Learned estimates of DFT results for materials that may not exist

At the ML-r²SCAN+rVV10 level, the (221) surface plane of Lu3ZrO (Pm-3m, no. 221) shows a surface energy of 1.53 J/m².

According to ML-r²SCAN+rVV10, the (100) surface plane of NdY2ScAs4 (C2/m, no. 12) has a surface energy of 0.85 J/m².

At the ML-DFT (PBEsol) level, the (100) surface plane of Na2Cu3O6 (C2/m, no. 12) shows a surface energy of 0.24 J/m².

At the ML-r²SCAN+U level, the (100) surface plane of TbSbO3 (Pnma, no. 62) shows a surface energy of 0.49 J/m².

At the ML-r2SCAN meta-GGA level, the (110) surface plane of Ca6HfS8 (Fm-3m, no. 225) shows a surface energy of 0.85 J/m².

At the ML-r2SCAN meta-GGA level, the (010) surface plane of Mg2ReN3 (C2/m, no. 12) shows a surface energy of 1.34 J/m².

At the ML-r2SCAN meta-GGA level, the (103) surface plane of byströmite (MgSb2O6) shows a surface energy of 1.58 J/m².

At the ML-r²SCAN+rVV10 level, the (10-1) surface plane of CsAuBr4 (C2/c, no. 15) shows a surface energy of 0.17 J/m².

According to ML-r²SCAN+rVV10, the (11-20) surface of NaLi11P4 (P3m1) has a surface energy of 0.81 J/m².

At the ML-r2SCAN meta-GGA level, the (11-21) surface of YAuIn (P-62m) shows a surface energy of 1.08 J/m².

According to ML-r2SCAN meta-GGA, the (10-10) surface plane of CsMgPt6Ag2B2 (P6/mmm, no. 191) has a surface energy of 0.98 J/m².

According to ML-r2SCAN meta-GGA, the (110) surface plane of Ag2MgSiS4 (Pmn21, no. 31) has a surface energy of 0.29 J/m².

At the ML-r2SCAN meta-GGA level, the (10-11) surface plane of HfRuSi (P-62m, no. 189) shows a surface energy of 2.52 J/m².

According to ML-r²SCAN+rVV10, the (114) surface plane of Ba4NiSe3 (I4/mmm, no. 139) has a surface energy of 0.46 J/m².

At the ML-r2SCAN meta-GGA level, the (012) surface plane of IrIn2 (Pnma, no. 62) shows a surface energy of 1.07 J/m².

At the ML-r2SCAN meta-GGA level, the (110) surface of Y2MnB6 (Pbam) shows a surface energy of 2.51 J/m².

At the ML-r²SCAN+rVV10 level, the (0001) surface plane of MgTeO3 (P6322, no. 182) shows a surface energy of 0.17 J/m².

According to ML-r2SCAN meta-GGA, the (110) surface of CaPbGa4O8 (Imm2) has a surface energy of 1.13 J/m².

At the ML-r2SCAN meta-GGA level, the (021) surface plane of Ra2NbAl3In2Sn2O14 (Cmc21, no. 36) shows a surface energy of 0.85 J/m².

According to ML-r2SCAN meta-GGA, the (111) surface plane of LaW4SiAu2 (I4/mcm, no. 140) has a surface energy of 1.91 J/m².

At the ML-r2SCAN meta-GGA level, the (100) surface plane of PdGaAl (Fdd2, no. 43) shows a surface energy of 1.11 J/m².

At the ML-r2SCAN meta-GGA level, the (001) surface plane of Sr2Lu2O5 (Pnma, no. 62) shows a surface energy of 1.08 J/m².

According to ML-r2SCAN meta-GGA, the (211) surface of Ti7Sc24Pt (Fm-3m) has a surface energy of 1.42 J/m².

At the ML-r²SCAN+U level, the (100) surface plane of KBaFeWO5F (C2, no. 5) shows a surface energy of 0.69 J/m².